ML estimates for real and hypothetical materials (not simulated directly):

When triclinic RbTaSiS5 in P-1 is calculated with ML-r²SCAN + SOC, the SOC-induced valence-band spin splitting is 0.00 meV.
We ran ML-r²SCAN + SOC on tetragonal ordered Cs2TlIn0.5Ga0.5Te4 in I-42m and found that its SOC-induced valence-band spin splitting is 0.20 meV.
We ran ML-r²SCAN + SOC on rhombohedral Pb3(PO4)Br3 in R3m and found that its SOC-induced valence-band spin splitting is 23.73 meV.
When triclinic tritin tetroxide (Sn3O4) in P1 is calculated with ML-r²SCAN + SOC, the SOC-induced valence-band spin splitting is 0.53 meV.
We ran ML-r²SCAN + SOC on Cu12IBr3Cl20 in Cmmm and found that its SOC-induced valence-band spin splitting is 0.00 meV.
When C12H9Br2ClN2Sn in P-1 is calculated with ML-r²SCAN + SOC, the SOC-induced valence-band spin splitting is 0.00 meV.
When As4S3I2 in P-1 is calculated with ML-r²SCAN + SOC, the SOC-induced valence-band spin splitting is 0.00 meV.
When monoclinic Rb2K3NaBr6 in C2/m is calculated with ML-r²SCAN + SOC, the SOC-induced valence-band spin splitting is 0.00 meV.
We ran ML-r²SCAN + SOC on triclinic RbLi2GaCl6 in P-1 and found that its SOC-induced valence-band spin splitting is 0.00 meV.
We ran ML-r²SCAN + SOC on triclinic Ge22H28I2Ba4Ni in P-1 and found that its SOC-induced valence-band spin splitting is 0.00 meV.
When rhombohedral InCd2ICl6 in R-3 is calculated with ML-r²SCAN + SOC, the SOC-induced valence-band spin splitting is 0.00 meV.
We ran ML-r²SCAN + SOC on monoclinic Ge2Sb2O7 in C2/c and found that its SOC-induced valence-band spin splitting is 0.00 meV.
We ran ML-r²SCAN + SOC on CaSn2S2 in P-3m1 and found that its SOC-induced valence-band spin splitting is 0.00 meV.
We ran ML-r²SCAN + SOC on monoclinic Li3ScBiSbSe6 in C2/m and found that its SOC-induced valence-band spin splitting is 0.00 meV.
When trigonal RbNi3BrO6 in P3m1 is calculated with ML-r²SCAN + SOC, the SOC-induced valence-band spin splitting is 0.24 meV.
When rhombohedral Sr2CaC6O6N6 in R-3 is calculated with ML-r²SCAN + SOC, the SOC-induced valence-band spin splitting is 0.00 meV.